# Machine-learning estimates

According to ML-r2SCAN meta-GGA, Ni₂CrSe₄ (C2/m) has a shear modulus of 36 GPa.